## Cu$_{21}$OTe$_{16}$ in #6
ML-r2SCAN results
bulk modulus B: 50.2 GPa

## (101)-oriented Nb$_{6}$N$_{5}$ surface in #12
ML-r2SCAN results
NH$_{3}$ adsorption energy (r2SCAN): -1.06 eV

## Ba3Sr on amorphous Al2O3
ML-r2SCAN results
remark: a learned potential made the glass; this method failed a lab check
effective work function: 3.28 eV

## (01$\bar{1}$2)-oriented Hf$_{2}$O$_{3}$ surface in #167
ML-RPBE results
RPBE-calculated hydrogen adsorption energy ΔE_H*: -0.66 eV

## MgNiGe$_{3}$O$_{8}$ in #166
ML-r2SCAN results
high-frequency dielectric constant: 3.65

## GeSi$_{3}$ in #115, Ni in an interstitial position (Ni$_{\mathrm{i}}$)
an ML model of the study of a defect (r²SCAN, against HSE06's band edges) results
remark: further charges may be stable
formation energy of the defect with the Fermi level at mid-gap, under growth conditions that favour it: 1.94 eV

## Rb$_{2}$Ca(SiO$_{3}$)$_{2}$ in #166
ML-r2SCAN results
hole effective mass m$_{p}$*: 2.29 mₑ

## Ti2Pd on AlSb(001)
ML-r2SCAN results
interface energy per unit area: 0.49 J/m2

## SrAgP in #194
ML-HSE06 results
predicted band gap E$_{g}$: 0.87 eV

## InAs/Al$_{0.4375}$Ga$_{0.5625}$As$_{0.0625}$Sb$_{0.9375}$ heterojunction grown on GaSb(001)
ML-HSE06 with spin–orbit coupling results
remark: this method failed a lab check
conduction band discontinuity ΔE$_{c}$ (positive if higher in Al$_{0.4375}$Ga$_{0.5625}$As$_{0.0625}$Sb$_{0.9375}$): 1.24 eV

## Cr(NO3)2 in C2/c
ML-r²SCAN+U+rVV10 results
formation energy from the elements: -0.76 eV/atom

## AuMn$_{2}$Te$_{4}$ in #227
ML-r2SCAN results
predicted band gap E$_{g}$: 0.00 eV

## (011)-oriented MnGa$_{2}$Te$_{2}$O$_{2}$ surface in #66
ML-r²SCAN+rVV10 results
E$_{vac}$ − E$_{VBM}$: 5.38 eV

## Cd$_{0.5625}$Zn$_{0.4375}$Se/Cd$_{0.375}$Mg$_{0.625}$S$_{0.125}$Se$_{0.6875}$Te$_{0.1875}$ heterojunction grown on Zn$_{0.875}$Cd$_{0.125}$Se(001)
ML-HSE06 with spin–orbit coupling results
remark: this method failed a lab check
conduction band discontinuity ΔE$_{c}$ (positive if higher in Cd$_{0.375}$Mg$_{0.625}$S$_{0.125}$Se$_{0.6875}$Te$_{0.1875}$): 0.47 eV

## Cu$_{2}$Be$_{2}$GeO$_{5}$ in #36
ML-r2SCAN results
hole effective mass m$_{p}$*: 4.2 mₑ

## BaSrIr$_{2}$S$_{3}$O$_{3}$ in #186
ML-PBEsol+U results
remark: without LO-TO splitting
highest optical phonon frequency at Γ: 772 cm-1

## amorphous 92.5SiO$_{2}$-5.9Al$_{2}$O$_{3}$-1.6Y$_{2}$O$_{3}$ (mol%)
an ML model of a learned potential results
mass density (ρ): 2.29 g/cc

## film of BaPd(010) (Cmcm) on BaZrN$_{2}$(001) (P4/nmm)
ML-r²SCAN+rVV10 results
remark: this method failed a lab check
work per unit area to separate the interface into two free surfaces: 0.67 J/m2

## Y2Ga5Al in I4/mmm
ML-r2SCAN results
modulus of elasticity in shear: 49.0 GPa

## VMo$_{2}$O$_{6}$ in #31
ML-r²SCAN+U results
formation energy from the elements: -2.16 eV/atom

## NiCuCd$_{2}$Zn$_{2}$ in #121
ML-PBEsol results
electron-phonon resistivity at 300 K: 6.6 μΩ cm

## Ti(0001) contact to monolayer ZrSe$_{2}$
ML-r²SCAN+rVV10 results
unrelaxed W$_{sep}$: 2.65 J/m2

## I dissolved in Ta at 900 K
ML-r2SCAN results
ΔG$_{seg}$ at grain boundaries: -1.20 eV

## Sb$_{3}$AsS$_{6}$ in #26
ML-r²SCAN and r²SCAN+rVV10 results
static relative permittivity: 81

## TeSe21S7I3Br8 in Pnma
ML-r²SCAN+rVV10 results
hole effective mass m$_{p}$*: 4.6 mₑ

## a-B$_{71}$Fe$_{18}$P$_{11}$
ML-r2SCAN results
remark: a learned potential made the glass; the modulus is about 15% above a fully relaxed glass's
Young's modulus: 219 GPa

## (111)-oriented MnOs$_{10}$B$_{3}$ surface in #225
ML-RPBE results
RPBE-calculated nitrogen adsorption energy ΔE_N*: -0.94 eV

## (10$\bar{1}$4)-oriented BAlS$_{3}$ surface in #167
ML-r2SCAN results
E$_{vac}$ − E$_{VBM}$: 6.52 eV

## FeVO$_{2}$(OH)$_{2}$ in #6, O vacancy diffusion, ion charge: -2, path: the easiest
ML-r²SCAN+U on a learned potential's paths results
activation energy for migration: 0.96 eV

## NiAl(110) contact to monolayer BiOCl
ML-r²SCAN+rVV10 results
unrelaxed W$_{sep}$: 0.25 J/m2

## a-Li$_{31}$Sb$_{8}$Se$_{61}$
ML-r²SCAN+rVV10 results
remark: a learned potential made the glass
energy of formation ΔE$_{f}$: -0.46 eV/atom

## CoCu$_{2}$Ni$_{2}$Ge$_{3}$Rh$_{2}$ in #107
ML-r2SCAN results
electron-phonon resistivity at 300 K: 18.3 μΩ cm